Surrogate-model predictions

| Compound | Theory | Remark | Result |
|---|---|---|---|
| orthorhombic Fe3Al2Si4(021) on tetragonal TaP(001) | estimated r2SCAN+rVV10 | - | work of separation per unit area 4.42 J m⁻² |
| orthorhombic Ga(001) on cubic Nb3Te(100) | estimated r2SCAN+rVV10 | - | work of separation per unit area 3.01 J m⁻² |
| In(101) on KCl(001) (rock salt structure) | estimated r2SCAN+rVV10 | this method failed a lab check: a work of adhesion's change between two substrates | interface separation energy 0.24 J m⁻² |
| I4/mcm Ta2Ni(211) on R-3m NaLuS2(10-14) | estimated r2SCAN+rVV10 | this method failed a lab check: work of separation | work of separation per unit area 1.7 J m⁻² |